{"formula": "tetragonal In2Cu4AgSc", "sg": "P4/mmm, no. 123", "xc": "ML-r²SCAN", "ε_2^inter(1 eV)": 37}